## InAlAs (12.5% In)/Al0.6875Ga0.3125As0.625P0.375 interface, (110) orientation, at the in-plane lattice constant of Ge
ML-HSE06 + spin-orbit coupling results
remark: this method failed a lab check
ΔEc (second layer relative to the first layer): 0.1 eV